Machine-learning estimates, not calculations

compound; functional; remark; ideal work of separation (W_sep) [J/m²]
orthorhombic Pd3Te2(110) on top of hexagonal Hf5Al3N(0001); ML-r2SCAN+rVV10; -; 3.57
P-3m1 Ho2O2Se(0001) on C2/c Bi2Ti4O11(20-1); ML-r2SCAN+rVV10; -; 0.83
cubic Au(100) on top of cubic Mo3Si(100); ML-r2SCAN+rVV10; -; 3.43
orthorhombic TiGe2(010) on top of orthorhombic Ca3VN3(001); ML-r2SCAN+rVV10; this method failed a lab check: work of separation; 1.57
Fm-3m Rh(111) on P21/m MoTe2(001); ML-r2SCAN+rVV10; -; 1.8
trigonal Ta2C(01-11) on top of monoclinic ZnV2O6(201); ML-r2SCAN+rVV10; this method failed a lab check: work of separation; 2.61
Im-3m Ta(110) on R-3m PtTe(0001); ML-r2SCAN+rVV10; -; 2.4
P-3m1 SiTe2(01-11) on Pnma Ca2Ge(001); ML-r2SCAN+rVV10; this method failed a lab check: work of separation; 1.24